Predictions of a model fitted to DFT.

bilayer Mg2Al2Te5; ML-r2SCAN+rVV10 (remark: this method failed a lab check); separation energy per unit area 0.227 J m-2
bilayer Pd5AlI2; ML-r2SCAN+rVV10 (remark: this method failed a lab check); separation energy per unit area 0.385 J m-2
double-layer TaC4O4F(H2O)2; ML-r2SCAN+rVV10 (remark: this method failed a lab check); separation energy per unit area 0.377 J m-2
double-layer MoAg2Se4; ML-r2SCAN+rVV10 (remark: this method failed a lab check); separation energy per unit area 0.290 J m-2
double-layer TaSe2; ML-r2SCAN+rVV10 (remark: this method failed a lab check); separation energy per unit area 0.359 J m-2
bilayer Nb2PtS7; ML-r2SCAN+rVV10 (remark: this method failed a lab check); separation energy per unit area 0.327 J m-2
double-layer TaTiTe2; ML-r2SCAN+rVV10 (remark: this method failed a lab check); separation energy per unit area 0.427 J m-2
double-layer SrSb2Te4; ML-r2SCAN+rVV10 (remark: this method failed a lab check); separation energy per unit area 0.308 J m-2